Output of a DFT surrogate for possibly hypothetical materials (not simulated directly)

ML-r2SCAN+rVV10 with HSE06 band edges predicts that a SrMg2N2(0001) (P-3m1)/RbErO2(0001) (R-3m) stack (remark: 4f levels left out) has a valence offset (film less substrate) of -1.44 eV.
ML-r2SCAN+rVV10 with HSE06 band edges gives P4/nmm LiOH(001) on Fd-3m Si(100), fit 2 a valence offset (film less substrate) of -1.46 eV.
ML-r2SCAN+rVV10 with HSE06 band edges predicts that a magnesium metavanadate (001) (C2/m)/La2GeI2(0001) (R-3m) stack has a valence offset (film less substrate) of -2.71 eV.
ML-r2SCAN+rVV10 with HSE06 band edges predicts that an argon(110) (Fm-3m)/lead telluride (100) (Fm-3m) stack has a valence offset (film less substrate) of -6.27 eV.
ML-r2SCAN+rVV10 with HSE06 band edges gives Fm-3m CsF(110) on R-3m La2GeI2(0001) a valence offset (film less substrate) of -2.03 eV.
ML-r2SCAN+rVV10 with HSE06 band edges predicts that a lanthanum copper oxyselenide (102) (P4/nmm)/gallium antimonide (110) (F-43m) stack has a valence offset (film less substrate) of -0.71 eV.
ML-r2SCAN+rVV10 with HSE06 band edges predicts that a Ca3PN(110) (Pm-3m)/antimony trisulfide (100) (Pnma) stack has a valence offset (film less substrate) of 1.46 eV.
ML-r2SCAN+rVV10 with HSE06 band edges predicts that an Ag5SbS4(110) (Cmc21)/bismuth telluride (0001) (R-3m) stack has a valence offset (film less substrate) of -0.37 eV.
ML-r2SCAN+rVV10 with HSE06 band edges predicts that a La4Ti3O12(01-12) (R-3)/barium oxide (100) (Fm-3m) stack has a valence offset (film less substrate) of -0.78 eV.
ML-r2SCAN+rVV10 with HSE06 band edges gives R-3m B(10-11) on P-3m1 CaI2(0001) a valence offset (film less substrate) of 2.38 eV.
ML-r2SCAN+rVV10 with HSE06 band edges gives a strontium oxide (100) (Fm-3m)/germanium monosulfide (100) (Pnma) stack a valence offset (film less substrate) of -1.75 eV.
ML-r2SCAN+rVV10 with HSE06 band edges gives a beryllium oxide (11-20) (P63mc)/potassium lanthanum sulfide (0001) (R-3m) stack a valence offset (film less substrate) of -5.55 eV.
ML-r2SCAN+rVV10 with HSE06 band edges predicts that a lead telluride (111) (Fm-3m)/magnesium iodide (0001) (P-3m1) stack has a valence offset (film less substrate) of 2.62 eV.
ML-r2SCAN+rVV10 with HSE06 band edges gives a barium zincate (10-10) (P3121)/calcium telluride (100) (Fm-3m) stack a valence offset (film less substrate) of -2.05 eV.
ML-r2SCAN+rVV10 with HSE06 band edges predicts that a DyNiSb(110) (F-43m)/silicon carbide (111)A (F-43m) stack, fit 3 (remark: 4f levels left out) has a valence offset (film less substrate) of 1.40 eV.
ML-r2SCAN+rVV10 with HSE06 band edges gives Pm-3m KMgF3(100) on Fm-3m KF(100) a valence offset (film less substrate) of -0.13 eV.